Estimates from a network trained on simulations for possibly hypothetical materials (not first-principles results).

When the (110) surface of ErWSi4 in Pbam is calculated with ML-r²SCAN, the work function is 4.20 eV.

When YbCsI3 in Pnma is calculated with ML-r²SCAN+rVV10, the hole mass is 48 m_e.

We ran ML-r²SCAN on Sr2CdB2O6 in C2/m and found that its estimated band gap is 3.81 eV.

When the interface between a-Ge0.6Zr0.4O2 and 1L WS2 is calculated with ML-r²SCAN with hybrid band edges (remark: a learned potential made the glass; this method failed a lab check), the electron barrier is 0.91 eV.

When Cr19Zn4Sr3Ba in R3m is calculated with ML-r²SCAN, the shear modulus is 34.0 GPa.

When RuGaAl2O6 in Pm-3 is calculated with ML-r²SCAN, the estimated band gap is 0.50 eV.

When MoNi3 on top of O-terminated diamond(110) is calculated with ML-r²SCAN with HSE06 band edges (remark: this method failed a lab check), the electron barrier is 3.60 eV.

We ran ML-r²SCAN on Th3Au3Pb4 in P4/nmm and found that its bulk modulus is 86 GPa.

We ran ML-r²SCAN+rVV10 on AgLu6Te5 in P2/c and found that its bulk modulus is 65 GPa.

When a neutral Te-site vacancy (V(Te)) in Zr3Te4 in C2/m (tellurium-rich environment) is calculated with ML-r²SCAN, the formation energy is 3.51 eV.

When Y5Ga4Al4 in I4/m is calculated with ML-r²SCAN, the plasma frequency is 2.82 eV.

When Ti9Se2(010)/CaMg2Sb2(10-11) is calculated with ML-r²SCAN+rVV10 with HSE06 band edges (remark: this method failed a lab check), the electron barrier is 0.46 eV.